Estimates, from a fitted model

# ML-estimated average atomic volume [Å³]; ML-estimated isotropic shear modulus [GPa]; ML-estimated elastic modulus [gigapascals]; ML-estimated hardness H [GPa]
Br24F11P3Pb2Re3 is 28.1 5.2 13.5 1.09
Cu2KSn9 is 25.8 19 54 2.00
Al5CeIO11 is 11.92 69 186 11.2
Sr2GeTe2Ru2O13 is 13.19 42 111 7.3
Li4S4Se3Sn4 is 22.7 17 43.1 1.49
Fe0.3Ge0.7Se is 21.9 22 57 2.30
B7ClO15Sm is 12.74 30 75 6.3
NdPb4Rh2 is 23.1 31 84 2.79
CeF7Y is 14.34 30 80 3.59
Al4Ba3CuF21K is 13.32 26 66 3.68
Ge2INd3S8 is 24.3 24 62 3.03
In3O9S2Ti9 is 13.20 66 166 5.7
Ba3CuPtO6 is 15.64 43 114 6.3
AlMoP is 14.37 110 260 7.2
NaReH3C2N3O4 is 12.15 14 34.4 2.20
Al2Ho0.94Er0.06 is 20.2 60 143 4.36